Estimated by a model fitted to DFT

rutile SnO2 (P42/mnm), Sc replacing Sn paired with interstitial N by ML-HSE (remark: shallow levels aren't counted) => transition level below conduction band (0/-1) 0.29 eV
AlAs, Be(i) migration, doubly positive by ML-estimated HSE => migration barrier 0.5 eV
GaN, As replacing N paired with I replacing N by ML-predicted HSE => binding energy (positive if they attract) (Fermi level at mid-gap) 0.08 eV
bixbyite In2O3 (Ia-3), O monovacancy paired with interstitial Mn by surrogate HSE => binding energy (positive if they attract) (Fermi level at the host's own trapped hole's level) -2.15 eV
alpha-quartz GeO2 (P3121), F replacing O paired with interstitial Li by ML-estimated HSE (remark: shallow levels aren't counted) => transition level below conduction band (+2/0) 2.29 eV
ZrO2 (P42/nmc), In migration by the vacancy mechanism, tetragonal, on Zr's site, paired with a vacancy of Zr, charge -5 by ML-r²SCAN => migration barrier 2.84 eV
GaP, In replacing Ga paired with Mn replacing Ga by surrogate HSE (remark: shallow levels aren't counted) => transition level above valence band (0/-1) 0.64 eV
AlN, Sc replacing Al paired with Sn replacing Al by ML-predicted HSE => binding energy (positive if they attract) (between neutral defects) 0.22 eV
ZnO, Ba replacing Zn paired with interstitial H by ML-HSE => binding energy (positive if they attract) (Ba_Zn(0) + H_i(+1) → Ba_Zn–H_i(+1)) 0.28 eV
Si, interstitial K paired with a Si self-interstitial by ML-predicted HSE (remark: shallow levels aren't counted) => transition level above valence band (0/-1) 1 eV
sapphire (Al2O3), Zn replacing Al paired with interstitial N by ML-HSE => binding energy (positive if they attract) (Zn_Al(0) + N_i(+2) → Zn_Al–N_i(+2)) 1.24 eV
HfSiO4 (I41/amd), Fe replacing Hf paired with a Hf monovacancy by surrogate HSE (remark: shallow levels aren't counted) => transition level above valence band (-2/-3) 2.06 eV